Rough figures, taken from calculations and perturbed at random

compound; space group; system; theory; remark; result
monoclinic HfO2; -; C_O-S_O complex; approximate HSE06; "the host may rearrange around C_O–S_O(+8); C_O–S_O(+8) may not be converged; C_O–S_O(+6) may not be converged; a level of C_O–S_O may be missing"; +8/+6 charge-state transition energy above the VBM 0.9 eV
alpha-Al2O3; R-3c; Ga at a site normally held by Al and one La atom in place of a host Al atom on neighbouring sites; approximate HSE06; -; 0/-2 thermodynamic level (from VBM) 7.3 eV